Estimates for ideal, clean interfaces

Formula & Method & Remark & Work of interfacial separation [J m-2] \\
\hline
Pmmn Ag3Sn(100) on P-3m1 BaMg2P2(0001) & ML-r2SCAN+rVV10 & this method failed a lab check: work of separation & 0.97 \\
film of AlSb(110) (F$\bar{4}$3m) on SiB$_3$(010) (Imma) & ML-r2SCAN+rVV10 & - & 1.74 \\
film of VTc(111) (Pm$\bar{3}$m) on CaMg$_2$Bi$_2$(0001) (P$\bar{3}$m1) & ML-r2SCAN+rVV10 & this method failed a lab check: work of separation & 2.31 \\
film of Sn(110) (I4$_1$/amd) on CuAlTe$_2$(110) (I$\bar{4}$2d) & ML-r2SCAN+rVV10 & this method failed a lab check: work of separation & 0.69 \\
film of SiO$_2$(001) (P4$_1$2$_1$2) on BAs(100) (F$\bar{4}$3m) & ML-r2SCAN+rVV10 & - & 2.29 \\
P63/mmc Re(10-10) on Pmn21 Cu2CdSiSe4(010) & ML-r2SCAN+rVV10 & this method failed a lab check: work of separation & 1.71 \\
film of Ti$_2$AlN(0001) (P6$_3$/mmc) on Y$_2$BiO$_2$(103) (I4/mmm) & ML-r2SCAN+rVV10 & - & 2.69 \\
film of LaRh(010) (Cmcm) on ZrRh$_3$(111) (Pm$\bar{3}$m) & ML-r2SCAN+rVV10 & - & 2.83 \\